Zn₂SnO₄(101) [spinel (111)]/Li₃NbO₄(100) stack | ML-r²SCAN+rVV10 with HSE06 band edges | valence offset (film less substrate): 1.07 eV
MgTiO₃(101̄4)/BaS₃(001) stack | ML-r²SCAN+rVV10 with HSE06 band edges | valence offset (film less substrate): -2.25 eV
R-3m Sb2Te3(0001) on Fdd2 PtF4(010) | ML-r²SCAN+rVV10 with HSE06 band edges | valence offset (film less substrate): 2.13 eV
BaSi₂O₅(100)/NbFeSb(110) stack | ML-r²SCAN+rVV10 with HSE06 band edges | valence offset (film less substrate): -4.26 eV
I41/amd GdVO4(110) on Fd-3m Si(110), fit 3 | ML-r²SCAN+rVV10 with HSE06 band edges (remark: 4f levels left out) | valence offset (film less substrate): -3.63 eV
KH(100)/AlP(110) stack | ML-r²SCAN+rVV10 with HSE06 band edges | valence offset (film less substrate): -0.38 eV
AlTaO₄(010)/PtS(110) stack | ML-r²SCAN+rVV10 with HSE06 band edges | valence offset (film less substrate): -2.49 eV
InN(112̄0)/Y₂O₃(110) stack | ML-r²SCAN+rVV10 with HSE06 band edges | valence offset (film less substrate): 1.49 eV
P41212 TeO2(101) on P41212 SiO2(001), fit 2 | ML-r²SCAN+rVV10 with HSE06 band edges | valence offset (film less substrate): 1.66 eV
Fd-3m La2Hf2O7(110) on P4/nmm CaHBr(001) | ML-r²SCAN+rVV10 with HSE06 band edges | valence offset (film less substrate): 0.68 eV
SrS₂(100)/cubic GaN(111)B stack, fit 3 | ML-r²SCAN+rVV10 with HSE06 band edges | valence offset (film less substrate): 1.54 eV
BaZnO₂(0001)/In₂Si₂O₇(110) stack | ML-r²SCAN+rVV10 with HSE06 band edges | valence offset (film less substrate): 1.64 eV
GaP(110)/LiAlGe(100) stack | ML-r²SCAN+rVV10 with HSE06 band edges | valence offset (film less substrate): -1.01 eV
Pm-3m TlCl(100) on Fd-3m La2Sn2O7(100) | ML-r²SCAN+rVV10 with HSE06 band edges | valence offset (film less substrate): 1.04 eV
HfSe₃(001)/RbErO₂(101̄4) stack | ML-r²SCAN+rVV10 with HSE06 band edges (remark: 4f levels left out) | valence offset (film less substrate): 0.15 eV
BiGaO₃(001)/CaZn₂P₂(0001) stack | ML-r²SCAN+rVV10 with HSE06 band edges | valence offset (film less substrate): -2.45 eV
V₂O₅(001)/BeO(112̄0) stack | ML-r²SCAN+rVV10 with HSE06 band edges | valence offset (film less substrate): -1.21 eV
CaO(100)/Si(110) stack | ML-r²SCAN+rVV10 with HSE06 band edges | valence offset (film less substrate): -2.88 eV
P42/mnm TiO2(100) on F-43m InAs(110) | ML-r²SCAN+rVV10 with HSE06 band edges | valence offset (film less substrate): -2.64 eV
Ca₂PI(0001)/HgSe(110) [Fm3̄m] stack | ML-r²SCAN+rVV10 with HSE06 band edges | valence offset (film less substrate): -0.11 eV
RbO(001)/hexagonal CdSe(101̄0) stack | ML-r²SCAN+rVV10 with HSE06 band edges | valence offset (film less substrate): 1.15 eV
CaF₂(111)/rhombohedral CuAlO₂(011̄2) stack | ML-r²SCAN+rVV10 with HSE06 band edges | valence offset (film less substrate): -4.89 eV
rhombohedral MoS₂(0001)/Sm₂O₂Te(102) stack, fit 2 | ML-r²SCAN+rVV10 with HSE06 band edges (remark: 4f levels left out) | valence offset (film less substrate): -0.93 eV
I4mm Pb2ZrTiO6(110) [perovskite (100)] on R-3c Ga2O3(01-12) | ML-r²SCAN+rVV10 with HSE06 band edges | valence offset (film less substrate): 1.17 eV
LiF(100)/Ag₂O₃(110) stack | ML-r²SCAN+rVV10 with HSE06 band edges | valence offset (film less substrate): -2.02 eV
LuPO₄(110)/LaSeF(101̄0) stack | ML-r²SCAN+rVV10 with HSE06 band edges | valence offset (film less substrate): -3.10 eV
NiFe₂O₄(100) [spinel (110)]/cubic ZnS(110) stack | ML-r²SCAN+rVV10 with HSE06 band edges | valence offset (film less substrate): -0.26 eV
BiInO₃(100)/InP(110) stack | ML-r²SCAN+rVV10 with HSE06 band edges | valence offset (film less substrate): -1.35 eV
SrZn₂P₂(101̄1)/Na₃OCl(110) stack, fit 2 | ML-r²SCAN+rVV10 with HSE06 band edges | valence offset (film less substrate): 2.32 eV
rhombohedral Al₂O₃(0001)/BaGeO₃(001) stack | ML-r²SCAN+rVV10 with HSE06 band edges | valence offset (film less substrate): 0.11 eV
GeF₂(011)/Lu₂SiO₅(101̄) stack | ML-r²SCAN+rVV10 with HSE06 band edges | valence offset (film less substrate): 1.02 eV
monoclinic Al₂O₃(100)/AlGaAs₂(100) [zincblende (110)] stack | ML-r²SCAN+rVV10 with HSE06 band edges | valence offset (film less substrate): -3.14 eV